Properties predicted by machine learning (not calculations)

ML-r²SCAN gives TbMn₂ (space group Fd3̄m) a density ρ of 7.7 g/cm³. ML-r²SCAN gives CuZn₃O₄ (space group Pmn2₁) a maximum longitudinal piezoelectric modulus e of 1.1 C/m2. ML-r²SCAN predicts that Y₂Pt₂Ca₃ (space group C2/m) has a real permittivity ε′ at 633 nm of -6. ML-r²SCAN predicts that Mg3V2Zn18 (space group Fd-3m) has a Young's modulus E of 129 GPa.